Values estimated by a neural network for possibly hypothetical materials (not first-principles results)

At the ML-r2SCAN+rVV10 level, the CuZn(110)–CaTiO<sub>3</sub>(001) (orthorhombic perovskite structure) interface (remark: this method failed a lab check) shows an interface separation energy of 0.86 J m-2. According to ML-r2SCAN+rVV10, the Ir(001)–B-terminated TiB<sub>2</sub>(0001) (aluminium diboride structure) interface (remark: this method failed a lab check) has an interface separation energy of 5.64 J m-2. According to ML-r2SCAN+rVV10, the Pb(111)–LaAlO<sub>3</sub>(10−14) (rhombohedral perovskite structure) interface (remark: this method failed a lab check) has an interface separation energy of 0.52 J m-2. According to ML-r2SCAN+rVV10, the Be(0001)–V<sub>2</sub>C(111) (ζ-Fe2N structure) interface (remark: this method failed a lab check) has an interface separation energy of 3.26 J m-2.